ML-r2SCAN+rVV10 gives amorphous Ta0.49S0.29Sb0.22 (remark: a learned potential made the glass) a density of 10.38 g/cm³.
ML-r2SCAN+rVV10 gives amorphous Ge30Nb54S16 (remark: a learned potential made the glass) a density of 7.16 g/cm³.
ML-r2SCAN gives amorphous Co0.71P0.15Si0.09Ta0.05 (remark: a learned potential made the glass) a density of 8.63 g/cm³.
ML-r2SCAN+rVV10 gives amorphous hafnium zirconium aluminum oxynitride (Hf0.42Zr0.35Al0.23O1.668N0.145) (remark: a learned potential made the glass) a density of 6.94 g/cm³.
ML-r2SCAN+rVV10 predicts that amorphous Al64Hf36 oxynitride with 50% N (remark: a learned potential made the glass) has a density of 6.09 g/cm³.
ML-r2SCAN+rVV10 gives amorphous In0.42Sn0.26Hf0.24Zn0.08Ox (remark: a learned potential made the glass) a density of 7.38 g/cm³.
ML-r2SCAN predicts that amorphous Zr0.62N0.21Y0.17 (remark: a learned potential made the glass) has a density of 5.97 g/cm³.
ML-r2SCAN+rVV10 gives amorphous Si0.86Ca0.14Ox (remark: a learned potential made the glass) a density of 2.38 g/cm³.